Compound, Method, Remark, Work of separation [J/m²]
"Nb4O5(100) grown on LaVO4(010), coincidence cell 2", ML-r²SCAN+rVV10, this method failed a lab check, 1.88
MnGa(001) grown on GaGeTe(0001), ML-r²SCAN+rVV10, this method failed a lab check, 0.98
Ti5Te4(110) grown on InGaAs2(100) [zincblende (110)], ML-r²SCAN+rVV10, this method failed a lab check, 0.56
NiBr2(0001) grown on SiSe2(110), ML-r²SCAN+rVV10, this method failed a lab check, 0.16
Sb2Te(0001) grown on Bi2Se3(0001), ML-r²SCAN+rVV10, this method failed a lab check, 0.32
Yb(100) grown on NbPd3(001), ML-r²SCAN+rVV10, this method failed a lab check, 3.07
SrSn2As2(0001) grown on Y5Si3(10-10), ML-r²SCAN+rVV10, this method failed a lab check, 1.56
Tm(10-10) grown on Mg3Nb6O11(01-12), ML-r²SCAN+rVV10, this method failed a lab check, 2.74
PrOCl(001) grown on AlInAs2(100) [zincblende (110)], ML-r²SCAN+rVV10, this method failed a lab check, 0.35
"PtSb(10-10) grown on InGaAs2(112) [zincblende (110)], coincidence cell 3", ML-r²SCAN+rVV10, this method failed a lab check, 0.84
Zr(0001) grown on AlSb(110), ML-r²SCAN+rVV10, this method failed a lab check, 2.28
TiC(100) grown on KCuO2(110), ML-r²SCAN+rVV10, this method failed a lab check, 0.66
SrN6(113) grown on V2Se9(110), ML-r²SCAN+rVV10, this method failed a lab check, 0.31
CaO2H2(0001) grown on SrV2O6(001), ML-r²SCAN+rVV10, this method failed a lab check, 0.60
"Pm-3m TbZn(110) on Fd-3m Ge(110), fit 4", ML-r²SCAN+rVV10, this method failed a lab check, 2.55
P42/n Zr3Ge(100) on Fm-3m Tl2PtCl6(110), ML-r²SCAN+rVV10, this method failed a lab check, 2.77
Ga2AsP(100) [zincblende (110)] grown on InN(11-20), ML-r²SCAN+rVV10, this method failed a lab check, 1.36
WP2(111) grown on VTc(111), ML-r²SCAN+rVV10, this method failed a lab check, 4.60
orthorhombic perovskite BaTiO3(100) grown on hexagonal BN(0001), ML-r²SCAN+rVV10, this method failed a lab check, 0.46
Ni2Si(101) grown on CuInTe2(110), ML-r²SCAN+rVV10, this method failed a lab check, 1.56
K2PaF7(20-1) grown on Al5C3N(0001), ML-r²SCAN+rVV10, this method failed a lab check, 0.55
Gd3BiO3(100) grown on BaB2Se6(001), ML-r²SCAN+rVV10, this method failed a lab check, 0.83
P-6m2 MoC(10-11) on Pm-3m Sr3SnO(100), ML-r²SCAN+rVV10, this method failed a lab check, 1.99
"P63/mmc Tc(0001) on P63/mmc Mg(10-10), fit 3", ML-r²SCAN+rVV10, this method failed a lab check, 2.75